Crystal  Space group  System  Functional  Result
orthorhombic ScMgLaS4  #74  at 300 K  ML-r2SCAN  four phonon percent of heat carrying phonons scattering 6.4
orthorhombic PdSe2O5  #63  -  ML-r2SCAN+rVV10 shifted to the HSE06 gap  estimated onset above band gap 0.859 eV